Calculated results with some random noise added

Q: What does approximate HSE06 give for a nearest-neighbor pair of Mg in place of one B atom and B substituting for N in bulk hexagonal BN?
A: The transition level above valence band (+1/0) is 2.72 eV.

Q: What does approximate HSE06 give for C on O's site next to Ta on Hf's site in polar orthorhombic HfO2?
A: The ε(-1/-3) measured down from the conduction band edge is 0.6 eV.

Q: What does approximate HSE06 give for the 1NN complex of Ga substituting for Zr with the Ca-on-Zr substitution in monoclinic ZrO2?
A: The energy released by the reaction Ca_Zr(-2) + Ga_Zr(-1) → Ca_Zr–Ga_Zr(-3) is -0.31 eV.

Q: What does approximate HSE06 give for the Si_Ga-Zr_Ga pair in β-Ga2O3 (space group C2/m)?
A: The association energy for Si_Ga(+1) + Zr_Ga(+1) → Si_Ga–Zr_Ga(+2) is -0.28 eV.

Task: estimate the approximate r2SCAN result for Ag on interstitial sites in the +1 charge state in SiC (3C).
Answer: migration energy (in all three dimensions) 0.91 eV

Task: estimate the approximate HSE06 result for a complex of a Ti_Al substitution and a hydrogen atom at an interstitial site in wurtzite AlN.
Answer: binding energy in the neutral charge state 2.18 eV

Task: estimate the approximate HSE06 result for the Si_In substitutional defect as a nearest neighbour of substitutional N on the P site in ZB InP.
Answer: neutral-state association energy -0.61 eV

Task: estimate the approximate HSE06 result for interstitial Ni with one N atom in place of a host Si atom as its nearest neighbour in silicon (remark: the host may rearrange around N_Si–Ni_i(0); the host may rearrange around N_Si–Ni_i(-1)).
Answer: transition level for 0/-1 relative to the VBM 0.73 eV

Q: What does approximate HSE06 give for a nearest-neighbor pair of a manganese atom occupying a gallium site and calcium substituting for gallium in wurtzite GaN?
A: The (-1/-2) level measured from the valence band maximum is 2.42 eV.

Task: estimate the approximate r2SCAN result for Hf migration by the vacancy mechanism in Sc2O3 (space group Ia-3) (bixbyite, on Sc's site, paired with a vacancy of Sc, charge -2).
Answer: kinetic barrier to long-range diffusion (in all three dimensions) 3.16 eV

Task: estimate the approximate HSE06 result for the nearest-neighbour configuration of one Ag atom in place of a host Cd atom and a single Cd vacancy in zinc-blende CdTe (space group F-43m) (remark: Ag_Cd–v_Cd can rearrange into a lower defect).
Answer: binding energy (attraction positive) for Ag_Cd(0) + v_Cd(0) → Ag_Cd–v_Cd(0) 0.66 eV

Task: estimate the approximate HSE06 result for a complex of a single Ga atom replacing Sn and a single Ga atom replacing Sn at nearest-neighbour separation in litharge-type SnO.
Answer: 0/-2 level relative to the VBM 0.12 eV

Task: estimate the approximate HSE06 result for interstitial H beside Ga at an Al site in theta-Al2O3.
Answer: ε(+1/-1) referenced to the valence band edge 3.91 eV

Task: estimate the approximate HSE06 result for a vacancy left by a missing S atom and a vacant S site side by side in bulk 2H-WS2 (remark: v_S–v_S(-2) has its parts in two layers).
Answer: pair binding energy (v_S(-1) + v_S(-1) → v_S–v_S(-2)) 0 eV

Task: estimate the approximate HSE06 result for a La_Zr substitution paired with La on the Zr site in HfZrO4 (space group Pc) (an ordered alloy) (remark: La_Zr–La_Zr(+1) has rearranged away from the named sites; the host may rearrange around La_Zr–La_Zr(+1); a lower state of La_Zr–La_Zr(+1) may be missing; the host may rearrange around La_Zr(+1)).
Answer: pair binding energy (La_Zr(0) + La_Zr(+1) → La_Zr–La_Zr(+1)) 1.44 eV

Task: estimate the approximate HSE06 result for the Al_Ge-Hf_Ge complex in alpha-quartz GeO2 (space group P3121).
Answer: binding energy, neutral complex from neutral partners -0.42 eV

Task: estimate the approximate r2SCAN result for the Si_Sn-V_Sn pair with charge -4 in SnO2 (rutile).
Answer: long-range migration barrier (along [0 0 1]) 1.98 eV

Task: estimate the approximate HSE06 result for a complex of substitutional Hf on the La sublattice and a missing La atom in hexagonal La2O3 (space group P-3m1) (remark: a level of Hf_La(0) may be missing; the host may rearrange around v_La(0)).
Answer: E_B (neutral) 4.68 eV

Q: What does approximate HSE06 give for the nearest-neighbour configuration of the C interstitial and Be occupying one C site in diamond (remark: Be_C–C_i(0) has rearranged away from the named sites)?
A: The complex binding energy, Be_C(-1) + C_i(+1) → Be_C–C_i(0) is 5.82 eV.

Q: What does approximate HSE06 give for Si substituting for Hf adjacent to substitutional Ti on the Hf site in hafnon (HfSiO4)?
A: The transition level above valence band (-1/-2) is 5.31 eV.

Task: estimate the approximate HSE06 result for F on O's site next to Na on Zn's site in wurtzite ZnO (remark: a level of Na_Zn may be missing).
Answer: binding energy (positive if they attract) (between neutral defects) 3.34 eV

Task: estimate the approximate HSE06 result for Nb on Ti's site next to a vacancy of O in anatase TiO2.
Answer: binding energy when E_F lies at the host's own trapped hole's level -0.25 eV

Task: estimate the approximate r2SCAN result for vacancy-mediated La diffusion in In2O3 (space group Ia-3) (bixbyite, on In's site, paired with a vacancy of In, charge -3).
Answer: migration enthalpy (in all three dimensions) 2.68 eV

Task: estimate the approximate r2SCAN result for the +1 state of mobile interstitial Cr in AlAs (zinc-blende, unpaired electrons: 5).
Answer: migration barrier (in all three dimensions) 0.51 eV

Q: What does approximate HSE06 give for the N-on-O substitution directly beside substitutional P on the Si site in α-quartz SiO2?
A: The neutral-state association energy is 5.17 eV.

Q: What does approximate HSE06 give for Co_i, q = +1 in MoS2 (space group P63/mmc) (bulk 2H, unpaired electrons: 2)?
A: The kinetic barrier to long-range diffusion (within the (0 0 1) plane) is 0.05 eV.

Q: What does approximate HSE06 give for the N_O substitutional defect next to one H atom in an interstitial position in cubic Y2O3 (remark: the host may rearrange around N_O–H_i(+5); N_O–H_i(+5) may not be converged)?
A: The binding energy (positive if they attract) (N_O(+4) + H_i(+1) → N_O–H_i(+5)) is -0.75 eV.

Task: estimate the approximate HSE06 result for O occupying one F site and one O atom in place of a host F atom side by side in fluorite CaF2.
Answer: ε(+2/+1) referenced to the valence band edge 2.49 eV

Q: What does approximate HSE06 give for the Pd interstitial in charge state 0 in zinc-blende GaAs?
A: The migration barrier (in all three dimensions) is 0.25 eV.

Task: estimate the approximate HSE06 result for Al on Zn's site next to interstitial O in InGaZnO4 (space group P2/m) (an ordered alloy).
Answer: complex binding energy with E_F at the valence band's top -0.86 eV

Q: What does approximate HSE06 give for the V_O defect and the Li_Be substitutional defect on neighbouring sites in wurtzite BeO?
A: The E_B (neutral) is 4.04 eV.